Formula  Symmetry  System  Method  Remark  Result
Ga(010) on YAlO3(010) (orthorhombic perovskite structure)  -  -  ML-r2SCAN+rVV10  this method failed a lab check  W_sep 1.77 J/m²
sodium (110) in contact with thorium dioxide (110) (fluorite type)  -  -  ML-r2SCAN+rVV10 with HSE06 band edges  -  Schottky barrier to the conduction band 1.81 eV
BaSrSmSbO6  F-43m  -  ML-r2SCAN, quasi-harmonic to first order  -  mean linear thermal expansion coefficient at 300 K from r2SCAN 8.2 ppm/K
amorphous indium-germanium-antimony-selenium (6 at.% In, 7 at.% Ge, 7 at.% Sb and 80 at.% Se)  -  -  ML-r2SCAN+rVV10  a learned potential made the glass  mass density (ρ) 4.60 g cm⁻³
HfMo2 on O-terminated diamond(111)  -  -  ML-r2SCAN  -  interfacial energy σ -5.04 J/m²
AgCuGa2O4 (silver copper gallium oxide)  P-6m2  fluorine-for-oxygen substitution, in the growth that favours it most  ML-r2SCAN with HSE06 band edges  further charges may be stable  defect formation energy at mid-gap 1.18 eV
Fm-3m KCl(100) on P2/c ScTaO4(010)  -  -  ML-r2SCAN+rVV10  this method failed a lab check  W_sep 0.48 J/m²
NbMo2GaB4 (niobium molybdenum gallium boride)  Pmmm  -  ML-r2SCAN  -  bulk modulus B_0 261 GPa
La9Mg5Cu6P (lanthanum magnesium copper phosphide)  R-3m  -  ML-r2SCAN  -  plasma frequency 2.05 eV
AgMo6S8  R-3  (12-32) surface  ML-RPBE  -  E_ads(C) from RPBE 3.15 eV
film of ScAuSn (110) on copper tantalum sulfide (100)  -  -  ML-r2SCAN+rVV10 with HSE06 band edges  -  valence-band offset (ScAuSn minus Cu3TaS4) 1.94 eV
Ba4Cu2MgScO5Te2In  P4/nmm  -  ML-HSE06+D3  -  formation energy -2.20 eV atom⁻¹
interface between Pt3In and gallium arsenide (110)  -  -  ML-r2SCAN with HSE06 band edges  this method failed a lab check  Schottky barrier to the conduction band 0.71 eV
P2Se3  C2/m  antisite phosphorus on the selenium sublattice  ML-r2SCAN+rVV10 with HSE06 band edges  further charges may be stable  transition level ε(0/-1) measured from the VBM 0.39 eV
Zr3FeB32N37  P-1  -  ML-r2SCAN  -  effective mass of holes 7.8 m0
amorphous arsenic-tellurium-selenium-sulfur (21 at.% As, 28 at.% Te, 16 at.% Se and 35 at.% S)  -  -  ML-r2SCAN+rVV10  a learned potential made the glass  formation energy E_f 0.04 eV atom⁻¹
RbTiGe (rubidium titanium germanide)  C2/m  -  ML-r2SCAN+rVV10  -  predicted bandgap energy 0.00 eV
CuPd (110) in contact with barium fluoride (110) (fluorite type)  -  -  ML-r2SCAN+rVV10  this method failed a lab check  W_sep 0.50 J/m²
Zr2Ag on 4H-SiC(000-1)  -  -  ML-r2SCAN with HSE06 band edges  this method failed a lab check  Schottky barrier to the conduction band 1.34 eV
interface of AlP0.125As0.875 with MgS0.5Se0.375Te0.125, coherently strained to (001)-oriented GaAs  -  -  ML-HSE06 + spin-orbit coupling  this method failed a lab check  valence-band offset (AlAs0.875P0.125 minus MgS0.5Se0.375Te0.125) 0.95 eV
PbSnO3 (lead tin oxide)  I4/m  (110) surface plane  ML-r2SCAN  -  valence band maximum below the vacuum level 5.36 eV
La(TiN2)F  P21/m  -  ML-HSE06  -  predicted bandgap energy 2.21 eV
Sr2Au6Al3  R-3c  -  ML-r2SCAN  -  predicted bandgap energy 0.00 eV
TlCoS3  Cc  -  ML-r2SCAN  without LO-TO splitting  highest Γ-point phonon frequency 435 cm⁻¹